Machine-learning estimates, not calculations

At the ML-predicted HSE06 level, Ba on Hf's site next to Sr on Hf's site in monoclinic HfO2 (remark: shallow levels aren't counted) shows a position of the -2/-4 level above the VBM of 2.27 eV.